{"compound": "PbTi–a-SiO2 interface", "method": "ML-DFT-r2SCAN", "remark": "a learned potential made the glass", "unrelaxed W_sep [J/m^2]": 0.14}
{"compound": "Pt3Rh–a-ZrO2 interface, with 4.5 interfacial O atoms per nm²", "method": "ML-DFT-r2SCAN", "remark": "a learned potential made the glass", "unrelaxed W_sep [J/m^2]": 2.14}
{"compound": "SiZr–a-HfSiO4 interface", "method": "ML-DFT-r2SCAN", "remark": "a learned potential made the glass", "unrelaxed W_sep [J/m^2]": 1.50}
{"compound": "crystalline Ti3Al–a-HfO2 interface", "method": "ML-DFT-r2SCAN", "remark": "a learned potential made the glass", "unrelaxed W_sep [J/m^2]": 4.02}
{"compound": "largely disordered LaMo–a-HfO2 interface, with 7 interfacial O atoms per nm²", "method": "ML-DFT-r2SCAN", "remark": "a learned potential made the glass", "unrelaxed W_sep [J/m^2]": 3.31}
{"compound": "Ga3Al–a-HfSiO4 interface", "method": "ML-DFT-r2SCAN", "remark": "a learned potential made the glass", "unrelaxed W_sep [J/m^2]": 0.75}
{"compound": "crystalline Mo3Ti–a-ZrO2 interface", "method": "ML-DFT-r2SCAN", "remark": "a learned potential made the glass", "unrelaxed W_sep [J/m^2]": 3.19}
{"compound": "Au3Ir–a-SiO2 interface", "method": "ML-DFT-r2SCAN", "remark": "a learned potential made the glass", "unrelaxed W_sep [J/m^2]": 0.10}